{"compound": "ZnGaBiSb", "space_group": "C222₁, No. 20", "system": "(131) face", "method": "ML-r2SCAN+rVV10", "surface energy σ [J/m2]": 0.53}
{"compound": "two-layer Nb₂AgSe₄", "method": "ML-r2SCAN+rVV10", "remark": "this method failed a lab check", "separation energy per unit area [J/m2]": 0.413}